# Machine-learning estimates for real and hypothetical materials

Crystal  Space group  System  Theory  Remark  Result
Hf5Ge3 on a F-terminated diamond (111) substrate  -  -  ML-r²SCAN with HSE06 band edges  this method failed a lab check  electron barrier 0.43 eV
Nb2MoCo(100) surface  P4/mmm  -  ML-r²SCAN  -  surface energy 2.79 J/m2
Sn2CrSbO6  P63/mmc  -  ML-r²SCAN  -  shear modulus 45.8 GPa
amorphous Si11Ti56Zr33  -  -  ML-r²SCAN  a learned potential made the glass  formation energy -0.09 eV/atom
Ba3Pb4Zr2O7S4  I4/mmm  -  ML-r²SCAN  -  bulk modulus 72 GPa
Ca3Zr2Nb2Al29Ni21  P63/mmc  -  ML-r²SCAN  -  predicted band gap 0.00 eV
amorphous AlTiYOxNy (Al:Ti:Y = 68:23:9, O:N = 82:18)  -  -  an ML model of a learned potential  -  density 3.57 g/cm³
N  P-3m1  -  ML-r²SCAN and r²SCAN+rVV10  -  static dielectric constant 3.62
Sc2TaMoC4(100) surface  I-4m2  -  ML-r²SCAN  -  work function 3.67 eV
fcc Cu (111)/orthorhombic MoO3 (100)  -  -  ML-r²SCAN+rVV10  this method failed a lab check  work of separation 0.99 J/m²
Ba3Ti3Si5Ag8  Immm  -  ML-r²SCAN  -  shear modulus 33.1 GPa
Zn2FeSb3O8  R-3m  -  ML-HSE  -  electronic permittivity 4.89
rhombohedral Bi3Se4 (0001)/orthorhombic CaZrO3 (100) Schottky contact, lattice match 2  -  -  ML-r²SCAN+rVV10 with HSE06 band edges  this method failed a lab check  electron barrier 2.85 eV
hexagonal InGaO3 (0001)/orthorhombic Sb2Se3 (101)  -  -  ML-r²SCAN+rVV10  this method failed a lab check  work of separation 0.51 J/m²
K2NaSbCl6  P21/c  -  ML-HSE  -  predicted band gap 4.20 eV
I4/mcm CuAl2(110) on Pm-3m HfIr3(111)  -  -  ML-r²SCAN+rVV10  this method failed a lab check  work of separation 4.63 J/m²
Ti3Ir on a BeTe (110) substrate  -  -  ML-r²SCAN  -  interface energy 0.44 J/m²
amorphous Ta2Zr2O9 on InGaSb2  -  -  ML-r²SCAN with hybrid band edges  a learned potential made the glass; this method failed a lab check  electron barrier 2.21 eV
BaGa2AlSi  Imm2  V_Si^0, Si-rich  ML-r²SCAN  -  formation energy 0.85 eV
Rb3NaTiO4  P21/c  -  ML-r²SCAN+U  without LO-TO splitting  highest zone-center phonon frequency 770 cm-1
orthorhombic TiSi (001)/kesterite-type Cu2ZnSnS4 (100) Schottky contact  -  -  ML-r²SCAN+rVV10 with HSE06 band edges  this method failed a lab check  electron barrier 0.44 eV
cubic RbF (100)/matlockite-type PbBrF (001) stack  -  -  ML-r²SCAN+rVV10 with HSE06 band edges  -  valence offset (film less substrate) 0.26 eV
amorphous Cu19In33S32Te16  -  -  ML-r²SCAN+rVV10  a learned potential made the glass  density 5.49 g/cm³
HfTiCSb  P-6m2  -  ML-r²SCAN  -  formation energy -0.79 eV/atom
K2RuO4  Pnma  -  ML-HSE  -  predicted band gap 2.70 eV
Y6Nb4Si3Ge2Bi5  I4mm  -  ML-r²SCAN+rVV10  -  bulk modulus 84 GPa
In0.4375Ga0.5625P/In0.3125Ga0.6875As0.6875Sb0.3125 heterojunction, coherently strained to (110)-oriented Ge  -  -  ML-HSE06 + SOC  this method failed a lab check  electron barrier from the first layer into the second -0.35 eV
Cu3MoO6  P-1  vacancy-mediated O self-diffusion, ion charge: -2, path: the easiest  ML-r²SCAN on a learned potential's paths  -  migration barrier 0.65 eV
Ho2Zn2Zr3  Cmcm  -  ML-r²SCAN  -  bulk modulus 78 GPa
Fr2KCrF6  Fm-3m  -  ML-HSE  -  predicted band gap 5.90 eV
amorphous Nb29S71  -  -  ML-r²SCAN with HSE06's shift  a learned potential made the glass; this method failed a lab check  predicted Tauc gap 1.92 eV
amorphous Si37Ge36Ti27 oxide  -  -  ML-r²SCAN+rVV10  a learned potential made the glass  density 3.06 g/cm³